Machine-learning estimates, not calculations

- BaB$_2$Se$_6$ (001) (Cmce)/GaAs (110) (F$\bar{4}$3m) junction: surrogate r2SCAN+rVV10 work of separation 0.27 J/m²
- Fm-3m NbN(100) on Imm2 Cu2GeTe3(121): surrogate r2SCAN+rVV10 work of separation 1.17 J/m²
- Ti$_4$O$_5$ (100) (I4/m)/Fe (100) (Im$\bar{3}$m) junction: surrogate r2SCAN+rVV10 work of separation 3.58 J/m²
- Fe (110) on top of TiO$_2$ (100) (rutile type): surrogate r2SCAN+rVV10 (remark: this method failed a lab check: a work of adhesion's change between two substrates) work of separation 1.59 J/m²
- CuAu$_3$ (111) (Pm$\bar{3}$m)/ZrRh$_3$ (111) (Pm$\bar{3}$m) junction: surrogate r2SCAN+rVV10 work of separation 3.7 J/m²
- Nb$_4$O$_5$ (100) (P4$_2$/nmc)/K$_2$SiF$_6$ (110) (Fm$\bar{3}$m) junction: surrogate r2SCAN+rVV10 (remark: this method failed a lab check: work of separation) work of separation 0.62 J/m²
- Ti$_3$O (0001) (P$\bar{3}$1c)/MoTe$_2$ (0001) (P6$_3$/mmc) junction: surrogate r2SCAN+rVV10 (remark: this method failed a lab check: work of separation) work of separation 1.88 J/m²
- VB$_2$ (10$\bar{1}$2) (P6/mmm)/AlO$_2$H (100) (Pnma) junction: surrogate r2SCAN+rVV10 (remark: this method failed a lab check: work of separation) work of separation 0.84 J/m²
- Ag (001) on top of Ti-terminated 211 MAX-structured Ti$_2$AlC (0001): surrogate r2SCAN+rVV10 (remark: this method has passed no lab check, and failed one on pairs that react) work of separation 3.36 J/m²
- CuSe$_2$ (001) (Pnnm)/Gd$_2$BiO$_2$ (001) (I4/mmm) junction: surrogate r2SCAN+rVV10 work of separation 3.11 J/m²
- Ti$_2$GaC (10$\bar{1}$0) (P6$_3$/mmc)/Co (110) (Fm$\bar{3}$m) junction: surrogate r2SCAN+rVV10 work of separation 2.44 J/m²
- Ti (10$\bar{1}$0) (P6$_3$/mmc)/HfIr$_3$ (111) (Pm$\bar{3}$m) junction: surrogate r2SCAN+rVV10 work of separation 5.35 J/m²
- Mo$_2$B (101) (I4/mcm)/Y$_2$O$_3$ (110) (Ia$\bar{3}$) junction: surrogate r2SCAN+rVV10 (remark: this method failed a lab check: work of separation) work of separation 2.37 J/m²
- Tl(0001) on HfO2(110) (polar orthorhombic hafnia structure): surrogate r2SCAN+rVV10 (remark: this method failed a lab check: a work of adhesion's change between two substrates) work of separation 0.77 J/m²
- Pnma HfSi(001) on C2/c Ta6S(001): surrogate r2SCAN+rVV10 work of separation 3.93 J/m²
- Imma BaPbO3(100) on P63/m Ba4Ta2O9(10-10): surrogate r2SCAN+rVV10 work of separation 0.67 J/m²
- NaTlO$_2$ (10$\bar{1}$4) (R$\bar{3}$m)/PtS (101) (P4$_2$/mmc) junction: surrogate r2SCAN+rVV10 work of separation 1.09 J/m²
- Fd-3m LaNi2(110) on Fm-3m BaF2(110): surrogate r2SCAN+rVV10 (remark: this method failed a lab check: work of separation) work of separation 0.96 J/m²
- Al (110) (Fm$\bar{3}$m)/MoO$_2$ (100) (P4$_2$/mnm) junction: surrogate r2SCAN+rVV10 work of separation 1.86 J/m²
- LaMg (110) (Pm$\bar{3}$m)/GeO$_2$ (110) (P4$_2$/mnm) junction: surrogate r2SCAN+rVV10 (remark: this method failed a lab check: work of separation) work of separation 2.44 J/m²
- Nb$_3$Te$_4$ (10$\bar{1}$0) (P6$_3$/m)/ScGe (010) (Cmcm) junction: surrogate r2SCAN+rVV10 work of separation 1.25 J/m²
- P4/mmm FeNi(001) on Fm-3m Ni(111): surrogate r2SCAN+rVV10 work of separation 4.82 J/m²
- Ho (0001) (P6$_3$/mmc)/Ni$_2$In$_3$ (01$\bar{1}$1) (P$\bar{3}$m1) junction: surrogate r2SCAN+rVV10 work of separation 2.71 J/m²
- MgO$_2$H$_2$ (0001) (P$\bar{3}$m1)/ScCl$_3$ (0001) (R$\bar{3}$) junction: surrogate r2SCAN+rVV10 work of separation 0.2 J/m²
- BaPd (010) (Cmcm)/YNi$_2$ (100) (Fd$\bar{3}$m) junction: surrogate r2SCAN+rVV10 work of separation 1.59 J/m²
- Sc$_3$InN (100) (Pm$\bar{3}$m)/LaPd$_3$ (100) (Pm$\bar{3}$m) junction: surrogate r2SCAN+rVV10 work of separation 3.58 J/m²
- BeSiN$_2$ (010) (Pna2$_1$)/SrMoO$_4$ (101) (I4$_1$/a) junction: surrogate r2SCAN+rVV10 work of separation 1.25 J/m²
- Fe (110) (Im$\bar{3}$m)/Ba$_4$As$_2$O (001) (I4/mmm) junction: surrogate r2SCAN+rVV10 (remark: this method failed a lab check: work of separation) work of separation 1.37 J/m²
- PtCoO$_2$ (0001) (R$\bar{3}$m)/FeNi (001) (P4/mmm) junction: surrogate r2SCAN+rVV10 work of separation 6.48 J/m²
- Cmce CoGe2(110) on P6/mmm SrPd5(10-10): surrogate r2SCAN+rVV10 work of separation 3.55 J/m²
- Sb (0001) (R$\bar{3}$m)/WB$_2$ (0001) (P6$_3$/mmc) junction: surrogate r2SCAN+rVV10 work of separation 2.29 J/m²
- Cmcm YGe3(010) on Fm-3m PbSe(100): surrogate r2SCAN+rVV10 (remark: this method failed a lab check: work of separation) work of separation 1.39 J/m²